Estimates, from a fitted model

For each compound: ML-estimated heat of formation [eV/atom]; ML-estimated bulk modulus K [GPa]; ML-estimated melting temperature [K]
rubidium hexafluorophosphate: -3.0 12.9 461
InMoClO3: -1.8 55 1297
Er2Se2O (#164): -2.8 87 1897
CaK4TeO6: -2.0 60 1474
Ni3AsS3: -0.46 94 1151
Y2Ni2O5: -2.7 157 2101
ErCu4.56Ga7.44: -0.26 105 1013
Pr4Dy2Ti2O13: -3.7 150 2381
Sb0.97Ho0.2375Ir0.7125S3.08: -0.62 55 1202
Sm2I9Ag3: -1.0 16.7 808
Nd5Ta3H2O14: -3.3 140 2055
K3Ag5Te3Se: -0.62 30.0 1089
FeIO: -1.1 35.0 1122
boron monoselenide: -0.39 41.0 1281
Li16.41Se0.01Ge4: -0.34 28.3 1004
Rb3SbO4: -1.8 33.9 1258
NaGa0.95Fe0.05Si2O6: -2.8 128 1544
BaAlIF4: -3.6 34.9 949
SSr3: -1.2 21.0 1317
CaS2(H2O)2: -1.2 22.7 589
YAs2: -1.0 76 1601
Ba2TaHO5: -2.9 74 1699
B4AsF9: -2.6 7.9 295
GeSeS: -0.40 17.9 909
Pt0.75Ir0.25F4 (#43): -1.4 30.6 610
Cs3AlS3: -1.5 17.6 1054
Lu0.1La0.9CrO3: -3.2 187 2705
OsFe3: 0.07 222 1883
Al8Co3: -0.42 130 1444
YV2: 0.04 88 1509
EuAl2Cl8: -2.1 16.3 611
Y4Al23Pt6 (#12): -0.74 112 1663